Surrogate-model predictions

ML-estimated r²SCAN+rVV10 predicts that cubic SrHg(100) on top of rhombohedral CdCl₂(0001) (remark: this method failed a lab check: work of separation) has a work of separation of 1.22 J/m².

ML-estimated r²SCAN+rVV10 predicts that cubic NbO(100) on top of orthorhombic AuSn₄(110) has a work of separation of 2.27 J/m².

ML-estimated r²SCAN+rVV10 gives P6222 NbSi2(0001) on Fm-3m Ni(111) a work of separation of 4.49 J/m².

ML-estimated r²SCAN+rVV10 gives Pm-3m ScF3(110) on P63mc InN(11-20) a work of separation of 1.13 J/m².

ML-estimated r²SCAN+rVV10 gives I4/mmm TiAl3(001) on P-6m2 WC(10-10) a work of separation of 4.46 J/m².

ML-estimated r²SCAN+rVV10 gives rock-salt TbAs(100) on top of layered LiNbO₂(0001) (remark: this method failed a lab check: work of separation) a work of separation of 0.69 J/m².

ML-estimated r²SCAN+rVV10 gives bcc Mo(110) on top of hexagonal Nb₂AlC(101̄0) a work of separation of 3.33 J/m².

ML-estimated r²SCAN+rVV10 gives monoclinic As₂Te₃(100) on top of orthorhombic CaZrO₃(010) a work of separation of 0.33 J/m².

ML-estimated r²SCAN+rVV10 gives orthorhombic BaCu₂Se₂(001) on top of monoclinic PbTi₃O₇(001) a work of separation of 0.8 J/m².

ML-estimated r²SCAN+rVV10 gives cubic NbO(100) on top of cubic FeCo(110) a work of separation of 4.2 J/m².

ML-estimated r²SCAN+rVV10 predicts that F-43m ScPtSb(110) on Fd-3m Ge(110) has a work of separation of 1.79 J/m².

ML-estimated r²SCAN+rVV10 gives SiC(110) (F4̄3m) on top of B1 NaI(110) a work of separation of 0.7 J/m².

ML-estimated r²SCAN+rVV10 gives Pm-3m YAg(110) on P42/mnm CoF2(100) (remark: this method failed a lab check: work of separation) a work of separation of 2.16 J/m².

ML-estimated r²SCAN+rVV10 gives L10 MnPt(101) on top of MoSi2-type OsAl₂(110) (remark: this method failed a lab check: work of separation) a work of separation of 3.74 J/m².

ML-estimated r²SCAN+rVV10 predicts that W-ended W₂B(001) covered by Tl(0001) (remark: this method has passed no lab check, and failed one on pairs that react) has a work of separation of 2.21 J/m².

ML-estimated r²SCAN+rVV10 predicts that monoclinic Ni₃Sn₄(201̄) on top of cubic Li₂S(111) (remark: this method failed a lab check: work of separation) has a work of separation of 0.62 J/m².